Neural-network predictions for possibly hypothetical materials (not simulated directly).

We ran ML-HSE06 with spin-orbit coupling where it matters, averaged at 300 K, over all directions on ordered LiAlSi<sub>0.5</sub>Ge<sub>1.5</sub>P<sub>4</sub> (space group P-1) and found that its mean hole mass in HSE06 is 0.6 mₑ.
When BaCu<sub>3</sub>O<sub>4</sub> (space group Cmme) is calculated with ML-r²SCAN, the hole mass is 1.2 m_e.
When FInNa<sub>2</sub>O<sub>2</sub> (space group Pmmn) is calculated with ML-r²SCAN, the hole mass is 2.0 m_e.
When BrCu<sub>6</sub>I<sub>5</sub> (space group Cm) is calculated with ML-r2SCAN+rVV10, the hole mass is 1.0 m_e.